Machine-learning estimates, not calculations

crystal	space group	system	theory	remark	result
germanium (Ge)	-	rhenium-fluorine pair (Re(Ge)–F(i))	ML-estimated HSE06 hybrid DFT	shallow levels aren't counted	trap depth E_c − E_t (+/0) 0.32 eV
rutile stannic oxide	P42/mnm, No. 136	carbon-zinc pair (C(Sn)–Zn(Sn))	ML-predicted HSE06 hybrid DFT	-	pairing energy (isolated defects minus complex) for neutral defects 1.33 eV
alpha-quartz silicon dioxide	-	copper-lithium pair (Cu(i)–Li(i))	surrogate HSE06 hybrid DFT	shallow levels aren't counted	trap level E_t − E_v (0/2−) 7.76 eV
wurtzite GaN	P63mc	Cl on N's site next to Ti on Ga's site	estimated HSE06 hybrid DFT	shallow levels aren't counted	trap level E_t − E_v (3+/2+) 1.48 eV
α-Al2O3	R-3c	Hf on Al's site next to Li on Al's site	ML-estimated HSE06 hybrid DFT	-	pairing energy (isolated defects minus complex) for Hf(Al)⁺ + Li(Al)⁰ -> (Hf(Al)–Li(Al))⁺ 0.62 eV
aluminium nitride (AlN)	-	carbon-tin pair (C(N)–Sn(Al))	surrogate HSE06 hybrid DFT	-	pairing energy (isolated defects minus complex) for C(N)⁻ + Sn(Al)⁺ -> (C(N)–Sn(Al))⁰ 1.4 eV
indium(III) phosphide (InP)	-	arsenic-hydrogen pair (As(In)–H(i))	ML-HSE06 hybrid DFT	-	pairing energy (isolated defects minus complex) for neutral defects 1.25 eV
cuprite (dicopper oxide)	-	chlorine-nickel pair (Cl(O)–Ni(i))	ML-predicted HSE06 hybrid DFT	shallow levels aren't counted	trap level E_t − E_v (2+/+) 0.17 eV
alpha-quartz germanium oxide	-	lutetium-zinc pair (Lu(Ge)–Zn(Ge))	ML-predicted HSE06 hybrid DFT	shallow levels aren't counted	trap depth E_c − E_t (−/2−) 2.47 eV
alpha-SnO	P4/nmm	Ag on Sn's site next to interstitial H	ML-predicted HSE06 hybrid DFT	-	pairing energy (isolated defects minus complex) for n-type limit, E_F = E_c 0.64 eV
4H-carborundum	-	silicon-vacancy pair (Si(C)–V(C))	ML-estimated HSE06 hybrid DFT	-	pairing energy (isolated defects minus complex) for neutral defects 1.21 eV
gallium(III) phosphide (GaP)	-	indium-vacancy pair (In(Ga)–V(Ga))	surrogate HSE06 hybrid DFT	shallow levels aren't counted	trap level E_t − E_v (−/2−) 0.83 eV
rutile titania	P42/mnm, No. 136	silicon-yttrium pair (Si(O)–Y(Ti))	ML-HSE06 hybrid DFT	-	pairing energy (isolated defects minus complex) for Si(O)⁻ + Y(Ti)⁻ -> (Si(O)–Y(Ti))²⁻ -0.15 eV
wurtzite beryllia	-	migration of the C(O)–V(O) pair, q = -2	estimated r2SCAN meta-GGA	-	migration barrier 5.19 eV
m-zirconium oxide	-	zinc-copper pair (Zn(Zr)–Cu(i))	ML-HSE06 hybrid DFT	-	pairing energy (isolated defects minus complex) for neutral defects 6.49 eV
bixbyite yttrium(III) oxide	-	diffusion of interstitial phosphorus, q = -1	ML-HSE06 hybrid DFT	-	migration barrier 1.35 eV